# A fitted model's guesses for materials that may not exist (not simulated directly)

* orthorhombic Zr$_{4}$As$_{3}$ (#63): ML-r2SCAN universal anisotropy index 0.61
* monoclinic Si$_{8}$Pt$_{2}$In (#12): ML-r2SCAN universal anisotropy index 0.81
* triclinic C$_{22}$H$_{42}$Ge$_{2}$ (#2): ML-r²SCAN+rVV10 universal anisotropy index 2.17
* RbMo2GaGe (I4mm): ML-r2SCAN universal anisotropy index 2.12
* CuHf6IrMn4 (Pmm2, orthorhombic): ML-r2SCAN universal anisotropy index 0.29
* AgNTm3 (Pm-3m, cubic): ML-r2SCAN universal anisotropy index 0.050
* monoclinic AlPd$_{2}$Sr (#5): ML-r2SCAN universal anisotropy index 0.37
* orthorhombic Au$_{2}$Ba$_{2}$Si (#43): ML-r2SCAN universal anisotropy index 0.45
* orthorhombic Rh$_{2}$Ga$_{2}$Zn$_{10}$Y$_{2}$La$_{3}$ (#49): ML-r2SCAN universal anisotropy index 0.168
* tetragonal RuTi$_{3}$C$_{4}$ (#139): ML-r2SCAN universal anisotropy index 0.052
* trigonal MgBr$_{2}$ (#164): ML-r²SCAN+rVV10 universal anisotropy index 2.53
* monoclinic Nb$_{15}$Ba$_{2}$O$_{32}$ (#6): ML-r2SCAN universal anisotropy index 0.42
* hexagonal Fe$_{5}$N (#187): ML-r²SCAN+rVV10 universal anisotropy index 0.31
* triclinic Ba$_{2}$CrO$_{10}$P$_{2}$ (#2): ML-r2SCAN universal anisotropy index 1.94
* orthorhombic AuAgInZr$_{5}$C$_{3}$ (#23): ML-r2SCAN universal anisotropy index 0.29
* GdMo2Ir4 (I4/mmm): ML-r2SCAN universal anisotropy index 0.42